Estimated by a model fitted to DFT

| Crystal | Space group | System | Theory | Remark | Result |
|---|---|---|---|---|---|
| zinc-blende BAs | - | C_As-Fe_B complex | ML-HSE06 | - | binding energy of the pair in charge state -2 0.02 eV |
| zinc-blende GaP | F-43m | first-neighbour pair formed by F occupying one P site and one Si atom in place of a host Ga atom | surrogate HSE06 | - | binding energy (positive if they attract) (F_P(-2) + Si_Ga(+1) + 2 e⁻ → F_P–Si_Ga(-3)) 1.59 eV |
| InGaZnO4 | #10 | diffusion of interstitial vanadium, ordered crystalline, 1+ charge state | surrogate DFT (r2SCAN) | - | migration barrier 0.75 eV |
| hexagonal La2O3 | P-3m1 | interstitial K next to interstitial vanadium (V, which isn't a vacancy) | estimated HSE06 | shallow levels aren't counted | transition level above valence band (+4/+3) 2.68 eV |
| diamond cubic Si | Fd-3m | Bi on Si's site next to interstitial Mn | estimated HSE06 | - | neutral-state association energy 0.44 eV |
| CdTe | F-43m | N_Te-V_Te pair, q = -1, zinc-blende | surrogate r2SCAN | - | diffusion barrier 1.86 eV |
| 4H-SiC | P63mc | complex of substitutional chlorine on the carbon sublattice and sulfur at a carbon site | ML-predicted HSE06 | - | binding energy (positive if they attract) (Cl_C(0) + S_C(0) → Cl_C–S_C(0)) 0.72 eV |
| SiGe, ordered as zinc blende (the real alloy is random) | - | Fe_Ge-N_Ge pair | surrogate HSE06 | - | energy lowering upon pairing, Fe_Ge(0) + N_Ge(0) → Fe_Ge–N_Ge(0) 0.38 eV |
| monoclinic ZrO2 | P21/c | complex of Cl on the O sublattice and In on the Zr sublattice at nearest-neighbour separation | ML-HSE06 | - | neutral-state association energy 5.14 eV |
| bulk 2H-MoS2 | - | complex of N replacing a S atom and Na substituting for Mo | ML-predicted HSE06 | shallow levels aren't counted | energy of the -2/-3 transition above the valence band top 1.08 eV |
| monoclinic HfO2 | - | Be_i defect immediately neighbouring substitutional W on the Hf site | ML-HSE06 | - | binding energy (attraction positive) for W_Hf(+1) + Be_i(+2) → W_Hf–Be_i(+3) -0.22 eV |
| Hf0.5Zr0.5O2 in hafnia's polar orthorhombic form, with Hf and Zr in alternate (001) planes | - | Ge_Zr-N_O complex | estimated HSE06 | - | binding energy (positive if they attract) (between neutral defects) 0.63 eV |
| SnO2 | P42/mnm | mobile interstitial Hf with charge +3, rutile | estimated r2SCAN | - | migration barrier 1.31 eV |
| quartz (SiO2) | P3221 | Ca_Si substitution paired with a vacant O site | ML-predicted HSE06 | - | pair binding energy at total charge -1 3.17 eV |
| quartz-type GeO2 | - | Te on O moving with a neighbouring V_O [0] | ML-predicted r2SCAN | - | rate-limiting migration barrier 3.54 eV |
| cuprite Cu2O | - | substitutional Mo on the Cu sublattice next to W in place of one Cu atom | estimated HSE06 | shallow levels aren't counted | ε(+2/+1) measured down from the conduction band edge 1.17 eV |